Surrogate-model predictions

Within surrogate HSE06, the nitrogen-oxygen pair (NC–OSi) in β-silicon carbide is found to have a binding energy (positive if they attract) (Fermi level at the conduction band's bottom) of 1.28 eV.
The titanium-copper pair (Ti(Ga)–Cu(i)) in wurtzite gallium nitride in P63mc was studied in ML-estimated HSE06, where its binding energy (positive if they attract) (Ti_Ga(0) + Cu_i(+1) + e⁻ → Ti_Ga–Cu_i(0)) equals 0.9 eV.
The germanium-phosphorus pair (GeSi–PSi) in α-quartz silica in P3221 was studied in ML-HSE06, where its binding energy (positive if they attract) (Fermi level at the valence band's top) equals 0.09 eV.
Within ML-estimated HSE06, the phosphorus-carbon pair (P(O)–C(i)) in monoclinic gallium oxide is found to have a binding energy (positive if they attract) (P_O(-1) + C_i(+1) → P_O–C_i(0)) of 0.88 eV.